I4/mcm Mo₂B(001) deposited on Pnma YAlO₃(001) / ML-r2SCAN+rVV10 with HSE06 band edges (remark: this method failed a lab check) / p-type SBH: 4.35 eV
Cmcm SrSn(010) deposited on Pnma SrSnO₃(001) / ML-r2SCAN+rVV10 with HSE06 band edges (remark: this method failed a lab check) / p-type SBH: 3.63 eV
I4/mcm Mo₂B(001) deposited on R3̄c LaAlO₃(0001) / ML-r2SCAN+rVV10 with HSE06 band edges (remark: this method failed a lab check) / p-type SBH: 4.09 eV
I4/mmm ZrAl₃(001) deposited on I4₁/amd Mg₂NF(001) / ML-r2SCAN+rVV10 with HSE06 band edges (remark: this method failed a lab check) / p-type SBH: 2.58 eV
Pm3̄m Sc₃InN(110) deposited on P4̄2₁m BaS₃(100) / ML-r2SCAN+rVV10 with HSE06 band edges (remark: this method failed a lab check) / p-type SBH: 1.58 eV
Pm3̄m Sc₃InN(100) deposited on R3̄c Al₂O₃(011̄2) / ML-r2SCAN+rVV10 with HSE06 band edges (remark: this method failed a lab check) / p-type SBH: 5.16 eV
Fm3̄m Ni(100) deposited on P4₃2₁2 ZnP₂(001) / ML-r2SCAN+rVV10 with HSE06 band edges (remark: this method failed a lab check) / p-type SBH: 1.19 eV
P4/mmm TiAl(110) deposited on P3̄c1 Mg₄Ta₂O₉(0001) / ML-r2SCAN+rVV10 with HSE06 band edges (remark: this method failed a lab check) / p-type SBH: 4.53 eV
Pnma Ru₄Si₃(001) deposited on P6₃22 BaAl₂O₄(0001) / ML-r2SCAN+rVV10 with HSE06 band edges (remark: this method failed a lab check) / p-type SBH: 3.91 eV
Fm3̄m LaS(100) deposited on P6₃mc AlN(101̄0) / ML-r2SCAN+rVV10 with HSE06 band edges (remark: this method failed a lab check) / p-type SBH: 3.56 eV
P6/mmm LaGa₂(101̄1) deposited on Pm3̄m SrTiO₃(100) / ML-r2SCAN+rVV10 with HSE06 band edges (remark: this method failed a lab check) / p-type SBH: 3.24 eV
Im3̄m Fe(111) deposited on P3₁21 Te(101̄0) / ML-r2SCAN+rVV10 with HSE06 band edges (remark: this method failed a lab check) / p-type SBH: 0.09 eV